Estimated by a model fitted to DFT

Compound	Symmetry	System	Theory	Remark	Result
o-hafnium oxide	Pca21, No. 29	complex formed by vanadium at an interstitial site and phosphorus substituting for hafnium	ML-estimated hybrid DFT (HSE06)	-	pairing energy (P_{Hf}^+ + vanadium_{i}^+ -> (P_{Hf}–vanadium_{i})^2+, positive if bound) 1 eV
4H-SiC	-	Sn in place of one C atom beside C in place of one Si atom	ML-predicted HSE06	shallow levels aren't counted	(+1/0) level measured from the valence band maximum 0.95 eV